orthorhombic Ga3Ag2Sc2 in Cmcm | ML-DFT (r2SCAN) | r.m.s. Fermi speed 3.72 ×10⁵ m/s
tetragonal InZn3AgPd5 in P4/nmm | ML-DFT (r2SCAN) | cell volume per atom 15.0 Å³ per atom
NbON in P21/c | an ML model of an independent-particle absorption spectrum (r2SCAN+rVV10, shifted to HSE06's gap) | real refractive index (589 nm) 3.09
tetragonal Au5Cu in P4/mmm | ML-DFT (r2SCAN) | Θ_D 147 K
Sc3SbO3 in P63/m | ML-r2SCAN+rVV10 | splitting between the lowest and second-lowest conduction bands 0.01 eV
triclinic Ca2Sb3O10 in P-1 | ML-DFT (r2SCAN) | 12 component of the elastic stiffness tensor in Voigt notation 80 GPa
monoclinic FeI2O6 in P21, 300 K | ML-DFT (r2SCAN) | wavenumber below which vibrational modes carry 50% of the heat current 41.4 cm-1
tetragonal AlCr4AgTe8 in P-42m, 300 K | ML-r2SCAN+rVV10 | lattice contribution to the thermal diffusivity 2.78 mm²/s